Surrogate-model predictions

crystal  method  remark  W_sep [J/m2]
Pnnm CrB4(100) on Fd-3m ZnAl2O4(100)  ML-estimated r²SCAN+rVV10  this method failed a lab check: work of separation  3.66
Pnma HfSi(210) on Pbam Ru5Si3(010)  ML-estimated r²SCAN+rVV10  -  3.48
hexagonal AuSn(101̄0) on rhombohedral CrBr₃(0001)  ML-estimated r²SCAN+rVV10  this method failed a lab check: work of separation  0.32
I-42d MgGeP2(101) on R-3m SrCN2(11-20)  ML-estimated r²SCAN+rVV10  -  1.2
I4/mmm In(101) on R-3c AlF3(0001)  ML-estimated r²SCAN+rVV10  this method failed a lab check: work of separation  0.19
orthorhombic HfSi(001) on tetragonal Ta₂Ni(110)  ML-estimated r²SCAN+rVV10  -  3.92
P-31m Ta2N(10-10) on R-3m KYS2(10-14)  ML-estimated r²SCAN+rVV10  this method failed a lab check: work of separation  1.31
hexagonal NbN(101̄1) on monoclinic Ba₂Bi₂O₅(100)  ML-estimated r²SCAN+rVV10  this method failed a lab check: work of separation  2.15
film of Fe(110) on LaPO₄(010)  ML-estimated r²SCAN+rVV10  this method failed a lab check: a work of adhesion's change between two substrates  0.78
hexagonal La(0001) on trigonal GeO₂(101̄0)  ML-estimated r²SCAN+rVV10  this method failed a lab check: work of separation  3.61
Pm-3m HfRu(110) on Pm-3m Ni3Si(110)  ML-estimated r²SCAN+rVV10  -  4.5
cubic Fe(100) on cubic Th(100)  ML-estimated r²SCAN+rVV10  -  3.55